Surrogate-model predictions

At the ML-r2SCAN+rVV10 level, Ar (111) on BaMg₂P₂ (0001) shows a separation work of 0.12 J/m².

According to ML-r2SCAN+rVV10, Fm-3m Na2O(111) on P-3m1 SnSe2(0001) has a separation work of 0.45 J/m².

At the ML-r2SCAN+rVV10 level, P63/m Ti3Se4(10-10) on F-43m CuI(110) (remark: this method failed a lab check: work of separation) shows a separation work of 0.74 J/m².

At the ML-r2SCAN+rVV10 level, NbGa₃ (101) on MgBr₂ (0001) (remark: this method failed a lab check: work of separation) shows a separation work of 0.25 J/m².

According to ML-r2SCAN+rVV10, Ti₆Ge₅ (011) on ScAl₃ (110) has a separation work of 2.72 J/m².

At the ML-r2SCAN+rVV10 level, CdGeAs₂ (100) on ZnSnAs₂ (100) shows a separation work of 0.95 J/m².

According to ML-r2SCAN+rVV10, RuB₂ (110) on HfC (100) has a separation work of 3.17 J/m².

According to ML-r2SCAN+rVV10, CuZn(110) on V2C(110) (ζ-Fe2N structure) (remark: this method has passed no lab check, and failed one on pairs that react) has an ideal work of separation (W_sep) of 3.28 J/m².

At the ML-r2SCAN+rVV10 level, Mg (0001) on LiO (0001) (remark: this method failed a lab check: work of separation) shows a separation work of 9.61 J/m².

At the ML-r2SCAN+rVV10 level, BaCu₄S₃ (011) on ZnSe (110) shows a separation work of 0.63 J/m².

At the ML-r2SCAN+rVV10 level, PtSe₂ (0001) on FeNi₃ (111) shows a separation work of 1.84 J/m².

According to ML-r2SCAN+rVV10, P6/mmm LaGa2(0001) on I4/mmm BaO2(001) (remark: this method failed a lab check: work of separation) has a separation work of 5.59 J/m².

At the ML-r2SCAN+rVV10 level, W₂B (101) on MgTe (101̄0) (remark: this method failed a lab check: work of separation) shows a separation work of 1.51 J/m².

According to ML-r2SCAN+rVV10, Au (111)/rutile-structured MgF₂ (101) (remark: this method failed a lab check: a work of adhesion's change between two substrates) has an ideal work of separation (W_sep) of 0.46 J/m².

According to ML-r2SCAN+rVV10, HfIr₃ (100) on Cs₂S₃ (010) (remark: this method failed a lab check: work of separation) has a separation work of 1.74 J/m².

At the ML-r2SCAN+rVV10 level, P63/mmc BaAgP(0001) on Pnnm RuSb2(110) shows a separation work of 0.78 J/m².

According to ML-r2SCAN+rVV10, Ir (111)/rock salt-structured CaO (110) (remark: this method failed a lab check: a work of adhesion's change between two substrates) has an ideal work of separation (W_sep) of 1.67 J/m².

At the ML-r2SCAN+rVV10 level, Nb (110) on LaCuO₃ (101̄4) shows a separation work of 5.76 J/m².

At the ML-r2SCAN+rVV10 level, PdCoO₂ (011̄2) on Ni₃Ge (111) shows a separation work of 2.23 J/m².

According to ML-r2SCAN+rVV10, P4/nmm LaSF(001) on Pmc21 ScAlN2(010) [wurtzite (10-10)] has a separation work of 1.05 J/m².

According to ML-r2SCAN+rVV10, P213 PtAl(110) on Pna21 MgGeN2(100) (remark: this method failed a lab check: work of separation) has a separation work of 2.28 J/m².

According to ML-r2SCAN+rVV10, SrNbO₃ (100) on InGaAs₂ (112) [zincblende (110)] (remark: this method failed a lab check: work of separation) has a separation work of 1.4 J/m².

According to ML-r2SCAN+rVV10, MgH₂ (100) on PrSF (001) has a separation work of 0.66 J/m².

At the ML-r2SCAN+rVV10 level, P63/mmc PdTe(10-10) on Fm-3m LaP(100) (remark: this method failed a lab check: work of separation) shows a separation work of 0.86 J/m².